Calculated results with some random noise added

According to approximate HSE06, the 1NN complex of a single Y atom replacing Hf with the La-on-Hf substitution in HfZrO4 [Pc] (an ordered alloy) (remark: the host may rearrange around La_Hf–Y_Hf(+1)) has a (+1/0) level measured from the valence band maximum of 0.79 eV.